the CuZn(110)/molybdenum disilicide-type MoSi$_2$(110) interface was studied in ML-r²SCAN+rVV10 (remark: this method failed a lab check), where its interface separation energy equals 2.97 J/m².